Estimates, from a fitted model

# ML-estimated energy gap [eV]; ML-estimated Vickers hardness H_V [GPa]; ML-estimated bulk modulus [GPa]; ML-estimated coefficient of thermal conductivity [W/m·K]
S6 Si1 Tl8: 1.54 0.70 19.7 0.459
Rb0.25Li0.75I: 5.65 0.290 14.8 0.73
Cu0.39Li1.56ZnP0.37Si0.64Se4: 2.23 2.66 45.7 1.42
Al5 Cs1 Se12 Zn4: 3.22 2.62 33.1 1.33
I3 O13 Ti2 Tl1: 2.93 3.62 46.9 1.05
CsTmZn0.95Cd0.05Te3: 1.74 1.47 21.1 0.76
Al1 I3 O9: 4.26 3.93 37.1 1.58
Hg3 Na2 O8 Si2: 3.32 3.58 74 1.67